Q: What does ML-r²SCAN+rVV10 give for a Pt(001) coating on Mo-terminated Mo₂B(001) (CuAl2 type) (remark: this method failed a lab check)?
A: The work of separation is 5.88 J/m².

Task: estimate the ML-r²SCAN+rVV10 result for a CuPd(110) coating on V-terminated V₃Si(001) (A15 type) (remark: this method failed a lab check).
Answer: work of separation 4.09 J/m²

Q: What does ML-r²SCAN+rVV10 give for a CuPd(110) coating on TiB(210) (FeB type) (remark: this method failed a lab check)?
A: The work of separation is 4.03 J/m².

Q: What does ML-r²SCAN+rVV10 give for a Be(0001) coating on LiCl(001) (rock salt type) (remark: this method failed a lab check)?
A: The work of separation is 0.20 J/m².

Q: What does ML-r²SCAN+rVV10 give for an Ag(001) coating on MoC(101̄1) (tungsten carbide type) (remark: this method failed a lab check)?
A: The work of separation is 2.33 J/m².

Task: estimate the ML-r²SCAN+rVV10 result for a La(001) coating on KMgF₃(110) (cubic perovskite type) (remark: this method failed a lab check).
Answer: work of separation 0.77 J/m²

Q: What does ML-r²SCAN+rVV10 give for a Ru(0001) coating on VSi-terminated V₃Si(001) (A15 type) (remark: this method failed a lab check)?
A: The work of separation is 5.15 J/m².

Q: What does ML-r²SCAN+rVV10 give for a RuAl(110) coating on LaScO₃(100) (orthorhombic perovskite type) (remark: this method failed a lab check)?
A: The work of separation is 1.61 J/m².

Q: What does ML-r²SCAN+rVV10 give for Co(0001) on CoSi(001) (FeSi structure) (remark: this method failed a lab check)?
A: The work of separation is 3.87 J/m².

Q: What does ML-r²SCAN+rVV10 give for an Al(111) coating on Li₂CO₃(001) (zabuyelite type) (remark: this method failed a lab check)?
A: The work of separation is 0.28 J/m².

Task: estimate the ML-r²SCAN+rVV10 result for an Au(001) coating on TiAl-terminated Ti₃AlN(001) (antiperovskite type) (remark: this method failed a lab check).
Answer: work of separation 3.54 J/m²

Task: estimate the ML-r²SCAN+rVV10 result for a Li(110) coating on TaN-terminated Ta₂N(101̄1) (ε-Fe2N type) (remark: this method failed a lab check).
Answer: work of separation 2.08 J/m²

Task: estimate the ML-r²SCAN+rVV10 result for a W(110) coating on LiF(001) (rock salt type) (remark: this method failed a lab check).
Answer: work of separation 0.37 J/m²

Task: estimate the ML-r²SCAN+rVV10 result for a Co(0001) coating on Pd₂Si(0001) (Fe2P type) (remark: this method failed a lab check).
Answer: work of separation 3.26 J/m²

Task: estimate the ML-r²SCAN+rVV10 result for a CuZn(110) coating on MgF₂(110) (rutile type) (remark: this method failed a lab check).
Answer: work of separation 0.48 J/m²

Task: estimate the ML-r²SCAN+rVV10 result for a Rh(001) coating on ZrO₂(100) (polar orthorhombic hafnia structure) (remark: this method failed a lab check).
Answer: work of separation 1.85 J/m²

Q: What does ML-r²SCAN+rVV10 give for a Ba(110) coating on NaTaO₃(010) (orthorhombic perovskite type) (remark: this method failed a lab check)?
A: The work of separation is 1.11 J/m².

Task: estimate the ML-r²SCAN+rVV10 result for a Zn(0001) coating on Nb₂O₅(110) (B-type pentoxide type) (remark: this method failed a lab check).
Answer: work of separation 0.64 J/m²

Q: What does ML-r²SCAN+rVV10 give for a CuPd(110) coating on SiC(112̄0) (4H structure) (remark: this method failed a lab check)?
A: The work of separation is 2.99 J/m².

Task: estimate the ML-r²SCAN+rVV10 result for Zn(0001) on O-ended PtCoO2(0001) (delafossite structure) (remark: this method failed a lab check).
Answer: work of separation 2.41 J/m²

Q: What does ML-r²SCAN+rVV10 give for a Pb(001) coating on CeO₂(111) (fluorite type) (remark: this method failed a lab check)?
A: The work of separation is 0.60 J/m².

Q: What does ML-r²SCAN+rVV10 give for a Tl(0001) coating on ScB₂(101̄1) (aluminium diboride type) (remark: this method failed a lab check)?
A: The work of separation is 1.40 J/m².

Q: What does ML-r²SCAN+rVV10 give for an Al(111) coating on Ta-terminated Ta₂B(001) (CuAl2 type) (remark: this method failed a lab check)?
A: The work of separation is 3.84 J/m².

Task: estimate the ML-r²SCAN+rVV10 result for a NiAl(110) coating on NbSi₂(112̄1) (C40 type) (remark: this method failed a lab check).
Answer: work of separation 3.09 J/m²

Task: estimate the ML-r²SCAN+rVV10 result for a TiAl(101) coating on Pd₂Si(112̄1) (Fe2P type) (remark: this method failed a lab check).
Answer: work of separation 3.39 J/m²

Task: estimate the ML-r²SCAN+rVV10 result for a Pb(111) coating on V₂C(111) (ζ-Fe2N type) (remark: this method failed a lab check).
Answer: work of separation 2.02 J/m²

Q: What does ML-r²SCAN+rVV10 give for a Re(0001) coating on HfGeO₄(001) (scheelite type) (remark: this method failed a lab check)?
A: The work of separation is 1.67 J/m².

Task: estimate the ML-r²SCAN+rVV10 result for a Sb(0001) coating on Ga-terminated Ti₂GaC(0001) (211 MAX type) (remark: this method failed a lab check).
Answer: work of separation 0.82 J/m²

Q: What does ML-r²SCAN+rVV10 give for TiAl(101) on ZrN(001) (rock salt structure) (remark: this method failed a lab check)?
A: The work of separation is 2.43 J/m².

Task: estimate the ML-r²SCAN+rVV10 result for a Pd(111) coating on TiSi(210) (FeB type) (remark: this method failed a lab check).
Answer: work of separation 4.26 J/m²

Task: estimate the ML-r²SCAN+rVV10 result for a Ta(110) coating on MgWO₄(010) (wolframite type) (remark: this method failed a lab check).
Answer: work of separation 1.58 J/m²

Q: What does ML-r²SCAN+rVV10 give for an In(101) coating on PtCoO₂(112̄0) (delafossite type) (remark: this method failed a lab check)?
A: The work of separation is 1.97 J/m².